Surrogate-model predictions

Calculations on SiC (110) [F-43m] grown on LiRhO2 (10-14) with ML-predicted r²SCAN+rVV10 yield a work of separation of 3.66 J/m².
With ML-predicted r²SCAN+rVV10, we obtain for SrTiO3 (100) grown on MgGeP2 (100) a work of separation of 0.86 J/m².
Calculations on I41/a BaAu2O4(100) on Ibam Ba2ZnAs2(010) with ML-predicted r²SCAN+rVV10 yield a work of separation of 1.79 J/m².
With ML-predicted r²SCAN+rVV10, we obtain for La4Ti3O12 (0001) grown on Ba5Nb4O15 (0001) a work of separation of 1.62 J/m².
Calculations on Zr5Te4 (110) grown on MgIn2S4 (100) with ML-predicted r²SCAN+rVV10 (remark: this method failed a lab check: work of separation) yield a work of separation of 0.85 J/m².
With ML-predicted r²SCAN+rVV10, we obtain for Dy2O2Te (101) grown on RbLaO2 (0001) a work of separation of 0.64 J/m².
With ML-predicted r²SCAN+rVV10, we obtain for NbAs (101) grown on RbDyO2 (0001) (remark: this method failed a lab check: work of separation) a work of separation of 0.48 J/m².
With ML-predicted r²SCAN+rVV10, we obtain for ScGe2 (010) grown on BaCO3 (001) (remark: this method failed a lab check: work of separation) a work of separation of 0.68 J/m².
Calculations on polar orthorhombic hafnia-type ZrO2 (110) with a CoAl (110) overlayer with ML-predicted r²SCAN+rVV10 (remark: this method failed a lab check: a work of adhesion's change between two substrates) yield a work of separation of 1.8 J/m².
Calculations on Fe (100) grown on ScNiSb (110) with ML-predicted r²SCAN+rVV10 (remark: this method failed a lab check: work of separation) yield a work of separation of 2.76 J/m².
With ML-predicted r²SCAN+rVV10, we obtain for Ge (100) grown on Cu2SiSe3 (010) a work of separation of 0.86 J/m².
Calculations on HfTe5 (010) grown on Nd2O2S (0001) with ML-predicted r²SCAN+rVV10 (remark: this method failed a lab check: work of separation) yield a work of separation of 0.34 J/m².
Calculations on Imm2 Cu2GeTe3(101) on Fm-3m PbS(111) with ML-predicted r²SCAN+rVV10 (remark: this method failed a lab check: work of separation) yield a work of separation of 0.41 J/m².
With ML-predicted r²SCAN+rVV10, we obtain for MoP (10-10) grown on Ni (100) a work of separation of 4.27 J/m².
With ML-predicted r²SCAN+rVV10, we obtain for TaN (10-10) [P-62m] grown on PdSi (101) a work of separation of 3.07 J/m².
With ML-predicted r²SCAN+rVV10, we obtain for Cmcm ZrSi(001) on Pnma BaI2(101) (remark: this method failed a lab check: work of separation) a work of separation of 0.64 J/m².